Crystal  Symmetry  Functional  Resistivity at 300 K [μΩ cm]
Hf6NiAl2  P-62m  ML-DFT-r2SCAN  56
Li2PtAl  P4mm  ML-DFT-r2SCAN  9.1
CaFeCoAs2  P-42m  ML-DFT-r2SCAN  60
Sn3AlGa5  P6_3/mcm, no. 193  ML-PBEsol + SOC  18.9
SnAu2Tm2  P4_2/mnm, no. 136  ML-DFT-r2SCAN  38.4
Ti8Si8Sb3Te4As  Cm  ML-DFT-r2SCAN  30.0
In3Cu7Th2  P4/mmm, no. 123  ML-DFT-r2SCAN  25.3
AlZn2Sc  Fm-3m, no. 225  ML-DFT-r2SCAN  11.2
AuRu5Nb3TaLa4  R3m, no. 160  ML-DFT-r2SCAN  80
Zr9O2V4  P-3c1  ML-DFT-r2SCAN  192
Zr3Au  Pm-3n  ML-PBEsol + SOC  53
InMg2C2S  R3m, no. 160  ML-DFT-r2SCAN  21.1